hexagonal MoS2 (0001) with a cubic TiN (100) overlayer
functional: ML-r2SCAN+rVV10 with HSE06 band edges
remark: this method failed a lab check
electron barrier height: 0.30 eV

rhombohedral SrNiF6 (11-20) with a hexagonal Be (0001) overlayer
functional: ML-r2SCAN+rVV10 with HSE06 band edges
remark: this method failed a lab check
electron barrier height: 0.56 eV

orthorhombic ZnSb (100) with a cubic ScSb (100) overlayer
functional: ML-r2SCAN+rVV10 with HSE06 band edges
remark: this method failed a lab check
electron barrier height: 0.52 eV

hexagonal AcCl3 (10-10) with a rhombohedral As (0001) overlayer
functional: ML-r2SCAN+rVV10 with HSE06 band edges
remark: this method failed a lab check
electron barrier height: 2.17 eV

hexagonal AgCoO2 (10-10) with a β-Mo2N (001) overlayer
functional: ML-r2SCAN+rVV10 with HSE06 band edges
remark: this method failed a lab check
electron barrier height: 1.13 eV

trigonal Pr2O2Se (0001) with a trigonal Ag2F (10-10) overlayer
functional: ML-r2SCAN+rVV10 with HSE06 band edges
remark: this method failed a lab check; 4f levels left out
electron barrier height: 2.41 eV

trigonal SrMg2As2 (10-11) with a TiSi2 (001) (Cmcm) overlayer
functional: ML-r2SCAN+rVV10 with HSE06 band edges
remark: this method failed a lab check
electron barrier height: 1.08 eV

matlockite-type PbBrF (001) with a bcc Nb (110) overlayer
functional: ML-r2SCAN+rVV10 with HSE06 band edges
remark: this method failed a lab check
electron barrier height: 0.44 eV

tetragonal BaTe2 (112) with a C49 ZrSi2 (010) overlayer
functional: ML-r2SCAN+rVV10 with HSE06 band edges
remark: this method failed a lab check
electron barrier height: 0.59 eV

monoclinic AlNbO4 (110) with a fcc Au (111) overlayer
functional: ML-r2SCAN+rVV10 with HSE06 band edges
remark: this method failed a lab check
electron barrier height: 1.87 eV

P63/mmc Er(0001) on P21/c Ba3As14(001)
functional: ML-r2SCAN+rVV10 with HSE06 band edges
remark: this method failed a lab check; 4f levels left out
electron barrier height: 0.82 eV

Fm-3m ScSe(100) on P21/c LaVO4(010)
functional: ML-r2SCAN+rVV10 with HSE06 band edges
remark: this method failed a lab check
electron barrier height: 0.54 eV

orthorhombic SrHfO3 (010) with an orthorhombic Ru5Si3 (100) overlayer
functional: ML-r2SCAN+rVV10 with HSE06 band edges
remark: this method failed a lab check
electron barrier height: 2.56 eV

orthorhombic CaSc2O4 (001) with a hexagonal WN (0001) overlayer
functional: ML-r2SCAN+rVV10 with HSE06 band edges
remark: this method failed a lab check
electron barrier height: 1.41 eV

orthorhombic Sc2Te3 (001) with a cubic YSb (100) overlayer
functional: ML-r2SCAN+rVV10 with HSE06 band edges
remark: this method failed a lab check
electron barrier height: 0.24 eV

triclinic HfZrO4 (110) [baddeleyite (110)] with a trigonal SiTe2 (0001) overlayer
functional: ML-r2SCAN+rVV10 with HSE06 band edges
remark: this method failed a lab check
electron barrier height: 3.57 eV

orthorhombic MgB4 (100) with a cubic TmAu (111) overlayer
functional: ML-r2SCAN+rVV10 with HSE06 band edges
remark: this method failed a lab check; 4f levels left out
electron barrier height: 0.99 eV

rhombohedral RbIO3 (11-20) with a cubic ScAl3 (111) overlayer
functional: ML-r2SCAN+rVV10 with HSE06 band edges
remark: this method failed a lab check
electron barrier height: 1.05 eV

InSe (0001) (P-6m2) with a hexagonal VB2 (10-11) overlayer
functional: ML-r2SCAN+rVV10 with HSE06 band edges
remark: this method failed a lab check
electron barrier height: -0.23 eV

tetragonal AgIn5Se8 (001) with a fcc Rh (100) overlayer
functional: ML-r2SCAN+rVV10 with HSE06 band edges
remark: this method failed a lab check
electron barrier height: 0.59 eV

P6/mmm NbAu2(11-20) on P-3m1 Rb2PtC2(10-10)
functional: ML-r2SCAN+rVV10 with HSE06 band edges
remark: this method failed a lab check
electron barrier height: 0.94 eV

rhombohedral Ge4As2Te7 (0001) with an α-MoGe2 (100) overlayer
functional: ML-r2SCAN+rVV10 with HSE06 band edges
remark: this method failed a lab check
electron barrier height: 0.14 eV

tetragonal BaTe2 (112) with a tetragonal NbP (001) overlayer
functional: ML-r2SCAN+rVV10 with HSE06 band edges
remark: this method failed a lab check
electron barrier height: 0.54 eV

cubic GaN (111)A with an orthorhombic BaPd (010) overlayer
functional: ML-r2SCAN+rVV10 with HSE06 band edges
remark: this method failed a lab check
electron barrier height: 0.97 eV

spinel Co3O4 (100) with a cubic LiZn (100) overlayer
functional: ML-r2SCAN+rVV10 with HSE06 band edges
remark: this method failed a lab check
electron barrier height: 1.34 eV

cubic InSb (100) with a cubic Pd13Te3 (100) overlayer
functional: ML-r2SCAN+rVV10 with HSE06 band edges
remark: this method failed a lab check
electron barrier height: -0.04 eV

cubic CsBr (110) with a TiSi2 (021) (Cmcm) overlayer
functional: ML-r2SCAN+rVV10 with HSE06 band edges
remark: this method failed a lab check
electron barrier height: 2.98 eV

tetragonal Zr3GeO8 (001) with a hexagonal NbB2 (0001) overlayer
functional: ML-r2SCAN+rVV10 with HSE06 band edges
remark: this method failed a lab check
electron barrier height: 1.33 eV

antifluorite K2Te (111) with an orthorhombic PtSi (100) overlayer
functional: ML-r2SCAN+rVV10 with HSE06 band edges
remark: this method failed a lab check
electron barrier height: 0.99 eV

orthorhombic Pb3O4 (110) with a rock-salt NdSb (100) overlayer
functional: ML-r2SCAN+rVV10 with HSE06 band edges
remark: this method failed a lab check; 4f levels left out
electron barrier height: 0.12 eV

cubic BaO (100) with a CsCl-type NdHg (100) overlayer
functional: ML-r2SCAN+rVV10 with HSE06 band edges
remark: this method failed a lab check; 4f levels left out
electron barrier height: -0.01 eV

tetragonal Cu2S (101) with a bcc W (110) overlayer
functional: ML-r2SCAN+rVV10 with HSE06 band edges
remark: this method failed a lab check
electron barrier height: 0.68 eV